Cu with H in solid solution (700 K) by ML-r2SCAN meta-GGA => free energy of segregation to grain boundaries -0.20 eV
tetragonal intermetallic TaIr2AlBi2(110) surface in I-42d, tetragonal by ML-r2SCAN+rVV10 => surface energy 1.60 J/m2
tetragonal intermetallic BaSr2LaPt(110) surface in P4/mmm, tetragonal by ML-r2SCAN meta-GGA => surface energy 0.49 J/m2
tetragonal Rb2CaEuSb2 (rubidium calcium europium antimonide) in P-4m2, tetragonal by ML-r2SCAN+rVV10 => mean electron effective mass 0.51 m_e
Ti0.77Nb0.23 metallic glass by ML-r2SCAN meta-GGA (remark: a learned potential made the glass; the modulus is about 15% above a fully relaxed glass's) => Young's modulus 86 GPa
Ge2CrO5 in P63/mmc by ML-HSE06 hybrid DFT => electronic permittivity 3.53
monoclinic Nb3NdLa2Ba3O15 in C2/c, monoclinic, temperature: 300 by ML-r2SCAN meta-GGA => mean lattice thermal conductivity with one isotope of each element at 300 K by the Boltzmann equation in r2SCAN 1.54 W/(m K)
TiSe2/SnSe monolayer junction by ML-r2SCAN+rVV10 with HSE06 band edges (remark: this method failed a lab check) => electron barrier 1.54 eV